Estimates for ideal, clean interfaces

{"formula": "cubic LaNi₂(110) on rutile RuO₂(110)", "xc": "surrogate r2SCAN+rVV10", "W_sep [J/m^2]": 3.7}
{"formula": "cubic PbS(111) on cubic LiI(111)", "xc": "surrogate r2SCAN+rVV10", "W_sep [J/m^2]": 0.8}
{"formula": "L21 Co₂MnGe(100) on trigonal TiS₂(0001)", "xc": "surrogate r2SCAN+rVV10", "remark": "this method failed a lab check: work of separation", "W_sep [J/m^2]": 2.1}
{"formula": "rock-salt InTe(110) on rutile IrO₂(110)", "xc": "surrogate r2SCAN+rVV10", "W_sep [J/m^2]": 1.8}
{"formula": "L12 Ni₃Si(111) on fcc Pd(111)", "xc": "surrogate r2SCAN+rVV10", "W_sep [J/m^2]": 4}
{"formula": "cubic AcH₂(111) on cubic Cs₂TeCl₆(110)", "xc": "surrogate r2SCAN+rVV10", "remark": "this method failed a lab check: work of separation", "W_sep [J/m^2]": 2.1}
{"formula": "cubic Fe(100) on hexagonal MoS₂(0001)", "xc": "surrogate r2SCAN+rVV10", "remark": "this method failed a lab check: work of separation", "W_sep [J/m^2]": 1.7}
{"formula": "cubic MgPd(100) on monoclinic Al₂O₃(100)", "xc": "surrogate r2SCAN+rVV10", "remark": "this method failed a lab check: work of separation", "W_sep [J/m^2]": 0.8}
{"formula": "matlockite-type LaOBr(001)/Pb(111) interface", "xc": "surrogate r2SCAN+rVV10", "remark": "this method failed a lab check: a work of adhesion's change between two substrates", "W_sep [J/m^2]": 0.3}
{"formula": "sinoite-type Si₂N₂O(110)/Cu₃Au(111) interface", "xc": "surrogate r2SCAN+rVV10", "remark": "this method failed its lab check", "W_sep [J/m^2]": 1.7}
{"formula": "TiSi₂(111) (C54 type)/CuZn(110) interface", "xc": "surrogate r2SCAN+rVV10", "remark": "this method has passed no lab check, and failed one on pairs that react", "W_sep [J/m^2]": 2.3}
{"formula": "cubic VH₂(111) on tetragonal Ba₂HfS₄(001)", "xc": "surrogate r2SCAN+rVV10", "remark": "this method failed a lab check: work of separation", "W_sep [J/m^2]": 0.6}
{"formula": "bcc Ra(110) on hexagonal WC(101̄0)", "xc": "surrogate r2SCAN+rVV10", "W_sep [J/m^2]": 2.2}
{"formula": "fcc Cu(100) on trigonal Ti₂O(011̄1)", "xc": "surrogate r2SCAN+rVV10", "W_sep [J/m^2]": 2.9}
{"formula": "Pnma Ru4Si3(001) on Im-3m W(110)", "xc": "surrogate r2SCAN+rVV10", "W_sep [J/m^2]": 5}
{"formula": "hexagonal Nb₂AlC(0001) on tetragonal Sn(100)", "xc": "surrogate r2SCAN+rVV10", "W_sep [J/m^2]": 3.4}